Machine-learning estimates, not calculations

According to ML-r²SCAN+rVV10, Al(111) on a Ti5Si3(10-10) substrate has a work of separation of 3.6 J/m².
According to ML-r²SCAN+rVV10, KErS2(0001) on a Li2S(111) substrate has a work of separation of 0.4 J/m².
According to ML-r²SCAN+rVV10, LaSe(100) on a Mg2Si(110) substrate (remark: this method failed a lab check: work of separation) has a work of separation of 1.2 J/m².
According to ML-r²SCAN+rVV10, Mo5Si3(100) on a MgCu2(100) substrate has a work of separation of 3.4 J/m².
According to ML-r²SCAN+rVV10, TbHg(111) on a V6C5(0001) substrate has a work of separation of 3.7 J/m².
According to ML-r²SCAN+rVV10, Pmmn RuB2(110) on Pnma Sb2Se3(101) (remark: this method failed a lab check: work of separation) has a work of separation of 1.5 J/m².
According to ML-r²SCAN+rVV10, Pm-3m ZrRh3(111) on Pm-3m MgAg(111) has a work of separation of 2.8 J/m².
At the ML-r²SCAN+rVV10 level, LiPd(10-11) on an Y2C(0001) substrate shows a work of separation of 2.2 J/m².
At the ML-r²SCAN+rVV10 level, TiO2(101) [I41/amd] on a ZnSe2(110) substrate shows a work of separation of 0.3 J/m².
At the ML-r²SCAN+rVV10 level, Pm-3m HoHg(110) on I41/amd TiO2(101) (remark: this method failed a lab check: work of separation) shows a work of separation of 2.3 J/m².
At the ML-r²SCAN+rVV10 level, P4/mmm Sr2Nb5O9(001) on Fm-3m TaC(100) shows a work of separation of 1.3 J/m².
According to ML-r²SCAN+rVV10, TiRe(100) on a W2C(111) substrate has a work of separation of 6.2 J/m².
According to ML-r²SCAN+rVV10, Fm-3m NbN(100) on P-4m2 HgCdTe2(001) [zincblende (100)] (remark: this method failed a lab check: work of separation) has a work of separation of 0.8 J/m².
According to ML-r²SCAN+rVV10, Pt3Si(11-1) on a CeO2(111) substrate (remark: this method failed a lab check: work of separation) has a work of separation of 1.6 J/m².
According to ML-r²SCAN+rVV10, the NbC(110)–Ag(001) interface (remark: this method has passed no lab check, and failed one on pairs that react) has a work of separation of 2.4 J/m².
According to ML-r²SCAN+rVV10, the MgTiO3(0001)–Rh(111) interface (remark: this method failed a lab check: a work of adhesion's change between two substrates) has a work of separation of 1.1 J/m².